## stack with Pd oxide between amorphous SiO₂ and amorphous HfO₂
ML-DFT (r2SCAN) results
remark: a learned potential made the glass; this method failed a lab check; the HfO2 is largely crystalline
threshold shift: -0.401 V

## amorphous SiO₂/HfO₂ with a mixed-oxide dipole layer (75% W, 25% Sr)
ML-DFT (r2SCAN) results
remark: a learned potential made the glass; this method failed a lab check; the HfO2 is largely crystalline
threshold shift: -0.499 V

## amorphous SiO₂–HfO₂ dielectric stack whose titanium oxide interlayer contains 3.6×10¹⁴ cations per square centimetre
ML-DFT (r2SCAN) results
remark: a learned potential made the glass; this method failed a lab check; the HfO2 is largely crystalline
threshold shift: -0.090 V

## amorphous SiO2/HfO2 with an oxide layer of 50% Al and 50% Zr
ML-DFT (r2SCAN) results
remark: a learned potential made the glass; this method failed a lab check; the HfO2 is largely crystalline
threshold shift: 0.038 V